Every entry in this file is a machine-learned estimate of what the listed functional would return, not a calculated or measured result. Some random noise has been added.

This section concerns the F_Te substitutional defect and Ni occupying one Zn site in adjacent positions in the zinc-blende ZnTe lattice, whose binding energy (neutral pair relative to its separate neutral parts, positive if bound) in estimated HSE06 is about 0.7 eV.
The defect-pair binding energy that estimated HSE06 assigns to interstitial C and one Mo atom in place of a host Hf atom on neighbouring sites in monoclinic HfO2 (remark: all defects neutral) is 1.8 eV.
According to estimated HSE06, the interstitial trapping energy for interstitial Ni bound to the vacancy-dopant cluster Be2V in Si (remark: all defects neutral) equals 2.2 eV.
The estimated r2SCAN data give the solute segregation energy (energy with the dopant at its preferred interface site less that with it in the semiconductor) for an interstitial Ag atom at an interface site in the CaSi (CrB type)/Si(110) stack (remark: an idealized interface) as -1.19 eV.
What does estimated HSE06 give for the neutral binding energy (referenced to the two isolated neutral defects, positive if pairing is favoured) of Se on the As sublattice as a nearest neighbour of the La_Ga substitutional defect in zinc-blende GaAs? 1.33 eV.
Within the estimated HSE06 approximation, the cluster binding energy (isolated neutral vacancy and dopants minus the neutral cluster) for a dopant-vacancy complex of composition AlBV in germanium takes the value 1.1 eV.
In estimated HSE06, the pair binding energy (neutral charge states, negative if unbound) associated with the Zr_i defect and a single vanadium interstitial side by side in bulk 2H-WS2 is about 1.03 eV.
The estimated HSE06 value of the defect binding energy (pair and separate parts all uncharged, positive means bound) for a defect pair in Hf0.5Zr0.5O2 in hafnia's polar orthorhombic form, with Hf and Zr in alternate (001) planes with the C_O substitutional defect next to an extra Au atom between lattice sites is 2.0 eV.
Entry for the S_Si substitutional defect immediately neighbouring the Mn-on-Ge substitution in SiGe, ordered as zinc blende (the real alloy is random): estimated HSE06 binding energy (neutral pair relative to its separate neutral parts, positive if bound) = 2.38 eV.
Next is a complex of an interstitial Nb atom and a single Bi atom replacing Si at nearest-neighbour separation in silicon, where estimated HSE06 puts the neutral-pair binding energy (positive when the pair is more stable than its separate neutral parts) at about 0.0 eV.
For silicon containing a single Pt interstitial attached to the dopant-decorated vacancy Al3V (remark: all defects neutral), the interstitial trapping energy at the estimated HSE06 level of theory is 3.59 eV.
For In2O3 (Ia-3) containing interstitial Zr and an extra Au atom between lattice sites as nearest neighbours, we find the estimated HSE06 binding energy (neutral pair relative to its separate neutral parts, positive if bound) to be about 0.62 eV.
The short answer is that the estimated HSE06 defect-pair binding energy for the vanadium-on-Ge substitution immediately neighbouring Ga at a site normally held by Ge in germanium (remark: all defects neutral) is 1.02 eV.
For the B interstitial at an interface site in the Hf5Ge3 (Mn5Si3 type)/Si(111) stack (remark: an idealized interface), the estimated r2SCAN segregation energy (negative when the best interface site is more stable than a site inside the semiconductor) is -2.8 eV.
For interstitial Au as a nearest neighbour of Pt at an interstitial site in cuprite Cu2O, we find the estimated HSE06 pair binding strength (energy by which the neutral pair lies below its separate neutral constituents) to be 2.6 eV.
System: a single Be atom replacing Si placed at the Rh-on-Si(001) interface (remark: an idealized interface); functional: estimated r2SCAN; segregation energy per dopant atom: about -1.5 eV.
